Estimates for ideal, clean interfaces

surrogate r2SCAN+rVV10 gives Ir₂P(110) covered by NbAu₂(112̄0) a work of separation of 3.71 J/m².

surrogate r2SCAN+rVV10 gives Sr(101̄0) covered by Y₃Ge₄(001) a work of separation of 1.49 J/m².

surrogate r2SCAN+rVV10 predicts that P42/mnm MoO2(100) on P63/mmc PdTe(0001) has a work of separation of 0.98 J/m².

surrogate r2SCAN+rVV10 predicts that Au₂O₃(100) covered by YH₂(111) (remark: this method failed a lab check: work of separation) has a work of separation of 5.51 J/m².

surrogate r2SCAN+rVV10 gives ThSiO₄(100) covered by Ba₂ZnAs₂(010) a work of separation of 0.78 J/m².

surrogate r2SCAN+rVV10 predicts that TiIr₃(111) covered by Mo₅Ge₃(101) has a work of separation of 4.63 J/m².

surrogate r2SCAN+rVV10 predicts that a film of Sc(0001) on Hf-terminated orthorhombic perovskite-structured SrHfO₃(101) (remark: this method failed a lab check: a work of adhesion's change between two substrates) has a work of separation of 1.95 J/m².

surrogate r2SCAN+rVV10 predicts that Pb(001) on SnO2(100) (rutile structure) (remark: this method failed a lab check: a work of adhesion's change between two substrates) has a work of separation of 0.69 J/m².

surrogate r2SCAN+rVV10 gives MgSiN₂(010) covered by ZrSi₂(010) (remark: this method failed a lab check: work of separation) a work of separation of 2.85 J/m².

surrogate r2SCAN+rVV10 gives NiAl(110) covered by RuO₂(110) a work of separation of 2.61 J/m².

surrogate r2SCAN+rVV10 predicts that AgGaTe₂(101) covered by Nb₃B₂(100) (remark: this method failed a lab check: work of separation) has a work of separation of 2.44 J/m².

surrogate r2SCAN+rVV10 gives RbLuS₂(101̄4) covered by Mg₂Ge(111) a work of separation of 0.67 J/m².

surrogate r2SCAN+rVV10 predicts that VTc(111) covered by Mo(110) has a work of separation of 5.02 J/m².

surrogate r2SCAN+rVV10 predicts that MnIr(110) covered by Gd₂BiO₂(101) has a work of separation of 2.19 J/m².

surrogate r2SCAN+rVV10 predicts that ZrB₁₂(100) covered by HfW₂(100) has a work of separation of 6.33 J/m².

surrogate r2SCAN+rVV10 gives P42/mnm IrO2(110) on R-3 Y6WO12(01-12) (remark: this method failed a lab check: work of separation) a work of separation of 1.93 J/m².

surrogate r2SCAN+rVV10 predicts that OsAl₂(001) covered by Na₃OCl(100) has a work of separation of 2.4 J/m².

surrogate r2SCAN+rVV10 gives Pnma PtSi(100) on Pm-3m Pd3Sn(100) a work of separation of 3.65 J/m².

surrogate r2SCAN+rVV10 predicts that Zr₃AlN(010) covered by CoSi₂(111) has a work of separation of 4.11 J/m².

surrogate r2SCAN+rVV10 predicts that SrZnF₄(001) covered by NaH(100) has a work of separation of 0.48 J/m².

surrogate r2SCAN+rVV10 gives Pm-3m HfIr3(111) on Pm-3m ZrIr3(100) a work of separation of 5.27 J/m².

surrogate r2SCAN+rVV10 gives I41/amd Mg2NF(001) on R-3m KSmS2(10-14) a work of separation of 0.98 J/m².

surrogate r2SCAN+rVV10 gives P42/mnm SnO2(101) on F-43m NbRuSb(110) a work of separation of 2.54 J/m².

surrogate r2SCAN+rVV10 gives SrZn₂P₂(0001) covered by LuRh₂(111) (remark: this method failed a lab check: work of separation) a work of separation of 2.29 J/m².